compound	symmetry	method	m<sub>e</sub>* [m0]
rhombohedral SnTiPb<sub>2</sub>O<sub>6</sub>	R3	ML-DFT (r2SCAN)	1.74
GeH2W3S14	Imm2	ML-r2SCAN+rVV10	1.72
CdSbBO5	P-1	ML-DFT (r2SCAN)	0.37
orthorhombic HgC<sub>10</sub>N<sub>2</sub>H<sub>8</sub>Br<sub>2</sub>	Cmmm	ML-r2SCAN+rVV10	2.36
Ca3GeN3	R-3	ML-DFT (r2SCAN)	0.75
K2GaF5	C2/m	ML-DFT (r2SCAN)	0.60
triclinic Na<sub>8</sub>Si<sub>4</sub>Pt<sub>2</sub>CO<sub>16</sub>	P-1	ML-DFT (r2SCAN)	7.1
tetragonal Sn<sub>2</sub>BaAs<sub>2</sub>	P4<sub>2</sub>mc	ML-r2SCAN+rVV10	0.35
tetragonal NiRb<sub>3</sub>O<sub>2</sub>	P4<sub>2</sub>/mnm	ML-DFT (r2SCAN)	6.3
rhombohedral CrLuSr<sub>3</sub>O<sub>6</sub>	R-3c	ML-r2SCAN+U	3.9
Mg11MnV4O19	C2/m	ML-r2SCAN+U	8.7
Rb2CaZnSn2S6	P-1	ML-DFT (r2SCAN)	0.83